Estimates, from a fitted model

Table. ML-estimated atomic volume [Å³/atom].
AcI3 40.7
Pu$_{0.94}$Ti$_{0.06}$Tl$_{2}$Cl$_{6}$ 29.4
Ca1 K4 S12 U3 26.6
Si1 Te1 U1 24.3
As3 K5 Se12 Th1 31.0
O1 P1 U1 15.79
Na4 O39 P6 U9 14.03
ThGaBrN2 18.28